Machine-learning estimates, not calculations

- bulk hexagonal BN, one Mn atom in an interstitial position in the first coordination shell of the I-on-N substitution: ML-HSE06 (remark: shallow levels aren't counted) 0/-1 level below the conduction band minimum 0.43 eV
- bixbyite In2O3, nearest-neighbour configuration of the Be_In substitutional defect and N on the O sublattice: ML-predicted HSE06 (remark: shallow levels aren't counted) transition level below conduction band (+3/+2) 1.38 eV